Values estimated by a neural network for real and hypothetical materials

AlTaAs2O12S (space group No. 9) / ML-r2SCAN / ionic dielectric constant 5.3